Approximate values from a learned model for known or invented materials (not calculations).

We ran ML-r2SCAN+rVV10 on a film of SrMg2As2(0001) [P-3m1] on NiSi2(111) [Fm-3m] (remark: this method failed a lab check) and found that its work of separation is 1.24 J m-2.
When Fe2Pd intermetallic in I4/mmm is calculated with ML-r²SCAN, the mean linear CTE at 300 K is 12.4 10⁻⁶/K.